Machine-learning estimates, not calculations

α-Al2O3 in R-3c, Zr on Al's site next to interstitial Li | surrogate HSE06 | binding energy E$_{b}$ (isolated defects minus complex) for (Zr$_\text{Al}$–Li$_\text{i}$)$^{×}$ formed from Zr$_\text{Al}$′ + Li$_\text{i}^{•}$: 1.29 eV
romarchite (tin monoxide), C-Ga pair (C$_\text{O}$–Ga$_\text{Sn}$) | ML-HSE06 (remark: shallow levels aren't counted) | E(+3/−1) - E$_{VBM}$: 0.6 eV
rhombohedral perovskite lanthanum aluminate, S-Co pair (S$_\text{O}$–Co$_\text{i}$) | surrogate HSE06 (remark: shallow levels aren't counted) | E(+5/+4) - E$_{VBM}$: 0.93 eV
silicon, C-P pair (C$_\text{Si}$–P$_\text{Si}$) | ML-HSE06 (remark: shallow levels aren't counted) | E(+1/0) - E$_{VBM}$: 0.66 eV
InP in F-43m, Au migration by the interstitial mechanism, zinc-blende, charge -1 | ML-HSE06 | migration barrier: 0.83 eV
gallium arsenide, Ti-Zn pair (Ti$_\text{Ga}$–Zn$_\text{Ga}$) | ML-HSE06 | binding energy E$_{b}$ (isolated defects minus complex) for E$_{F}$ = E$_{v}$ + E$_{g}$/2: 0.33 eV
wurtzite ZnO in P63mc, Be on Zn's site next to Cl on O's site | estimated HSE06 | binding energy E$_{b}$ (isolated defects minus complex) for p-type limit, E$_{F}$ = E$_{v}$: 0.28 eV
SiC in F-43m, N migration by the vacancy mechanism, 3C, on Si's site, paired with a vacancy of Si, charge +3 | estimated r2SCAN | migration barrier: 6.39 eV
molybdenite (molybdenum disulfide) in P6$_{3}$/mmc, hexagonal, C-Hf pair (C$_\text{S}$–Hf$_\text{Mo}$) | ML-HSE06 | binding energy E$_{b}$ (isolated defects minus complex) for (C$_\text{S}$–Hf$_\text{Mo}$)′ formed from C$_\text{S}^{×}$ + Hf$_\text{Mo}$′: 0.44 eV
gallium phosphide, Ba-F pair (Ba$_\text{Ga}$–F$_\text{P}$) | ML-HSE06 | binding energy E$_{b}$ (isolated defects minus complex) for neutral pair from neutral constituents: 2.72 eV
β-gallium oxide, S-Si pair (S$_\text{O}$–Si$_\text{O}$) | estimated HSE06 (remark: shallow levels aren't counted) | E$_{CBM}$ - E(0/−2): 0.29 eV
rutile SnO2 in P42/mnm, Ba on Sn's site next to In on Sn's site | ML-predicted HSE06 | binding energy E$_{b}$ (isolated defects minus complex) for (Ba$_\text{Sn}$–In$_\text{Sn}$)′ formed from Ba$_\text{Sn}^{×}$ + In$_\text{Sn}$′: 0.55 eV
hafnium oxide in Pca2$_{1}$, orthorhombic, N-Co pair (N$_\text{O}$–Co$_\text{i}$) | ML-HSE06 | binding energy E$_{b}$ (isolated defects minus complex) for neutral pair from neutral constituents: 3.06 eV
wurtzite GaN in P63mc, vacancy of Ga next to interstitial Li | surrogate HSE06 (remark: shallow levels aren't counted) | E$_{CBM}$ - E(0/−1): 2.15 eV
zinc-blende ZnSe in F-43m, interstitial K next to interstitial Mn | ML-HSE06 | binding energy E$_{b}$ (isolated defects minus complex) for p-type limit, E$_{F}$ = E$_{v}$: -0.66 eV
IGZO in P2/m, monoclinic, Ca-S pair (Ca$_\text{Zn}$–S$_\text{O}$), long-range-ordered alloy | estimated HSE06 | binding energy E$_{b}$ (isolated defects minus complex) for (Ca$_\text{Zn}$–S$_\text{O}$)$^{••}$ formed from Ca$_\text{Zn}^{×}$ + S$_\text{O}^{••}$: 0.15 eV
wurtzite AlN in P63mc, Cl on N's site next to Zn on Al's site | ML-HSE06 (remark: shallow levels aren't counted) | E(+1/−1) - E$_{VBM}$: 5.24 eV
ordered Hf$_{0.5}$Zr$_{0.5}$O$_{2}$ in Pc, monoclinic, C-S pair (C$_\text{O}$–S$_\text{O}$), long-range-ordered alloy | surrogate HSE06 | binding energy E$_{b}$ (isolated defects minus complex) for neutral pair from neutral constituents: 1.56 eV
alpha-quartz silica in P3$_{2}$21, trigonal, vacancy-K pair (V$_\text{O}$–K$_\text{i}$) | ML-predicted HSE06 | binding energy E$_{b}$ (isolated defects minus complex) for (V$_\text{O}$–K$_\text{i}$)$^{×}$ formed from V$_\text{O}^{×}$ + K$_\text{i}^{×}$: 1.57 eV
Si2N2O in Cmc21, Ge on Si's site next to P on Si's site | estimated HSE06 | binding energy E$_{b}$ (isolated defects minus complex) for (Ge$_\text{Si}$–P$_\text{Si}$)$^{•}$ formed from Ge$_\text{Si}^{×}$ + P$_\text{Si}^{•}$: 0.12 eV
diamond (carbon), Zn-Ni pair (Zn$_\text{C}$–Ni$_\text{i}$) | estimated HSE06 (remark: shallow levels aren't counted) | E(+1/0) - E$_{VBM}$: 1.09 eV
cubic zinc(II) sulfide, B replacing Zn adjacent to Ge replacing Zn | ML-estimated HSE06 (remark: shallow levels aren't counted) | E(+1/−1) - E$_{VBM}$: 3.19 eV
zinc-blende boron nitride in F$\bar{4}$3m, cubic, Au interstitial migration, 1+ charge state | ML-estimated r2SCAN | migration barrier: 1.42 eV
CuAu-type In$_{0.5}$Ga$_{0.5}$As, S-Ta pair (S$_\text{As}$–Ta$_\text{Ga}$), long-range-ordered alloy | estimated HSE06 | binding energy E$_{b}$ (isolated defects minus complex) for (S$_\text{As}$–Ta$_\text{Ga}$)$^{•}$ formed from S$_\text{As}^{•}$ + Ta$_\text{Ga}^{×}$: 0.3 eV
tungstenite (tungsten disulfide) in P6$_{3}$/mmc, hexagonal, C-Mn pair (C$_\text{W}$–Mn$_\text{W}$) | ML-predicted HSE06 (remark: shallow levels aren't counted) | E(0/−1) - E$_{VBM}$: 0.46 eV
zinc-blende AlAs in F-43m, In on Al's site next to interstitial Co | estimated HSE06 | binding energy E$_{b}$ (isolated defects minus complex) for n-type limit, E$_{F}$ = E$_{c}$: 0.05 eV
α-quartz GeO2 in P3121, Be on Ge's site next to Li on Ge's site | estimated HSE06 | binding energy E$_{b}$ (isolated defects minus complex) for n-type limit, E$_{F}$ = E$_{c}$: -2.9 eV
rhombohedral lithium tantalate in R3c, rhombohedral, Bi interstitial migration, 1+ charge state | ML-predicted r2SCAN | migration barrier: 1.12 eV
monoclinic zirconia, Be-O pair (Be$_\text{Zr}$–O$_\text{i}$) | ML-HSE06 | binding energy E$_{b}$ (isolated defects minus complex) for neutral pair from neutral constituents: 1.8 eV
ceria (CeO$_{2}$), Cl-Na pair (Cl$_\text{i}$–Na$_\text{i}$) | surrogate HSE06 (remark: shallow levels aren't counted) | E(+1/0) - E$_{VBM}$: 2.62 eV
bromellite (beryllium oxide), B-C pair (B$_\text{Be}$–C$_\text{O}$) | ML-HSE06 | binding energy E$_{b}$ (isolated defects minus complex) for (B$_\text{Be}$–C$_\text{O}$)$^{×}$ formed from B$_\text{Be}^{•}$ + C$_\text{O}$′: 2.53 eV
2H-tungsten diselenide, Al-Cd pair (Al$_\text{W}$–Cd$_\text{W}$) | ML-predicted HSE06 (remark: shallow levels aren't counted) | E(0/−1) - E$_{VBM}$: 0.34 eV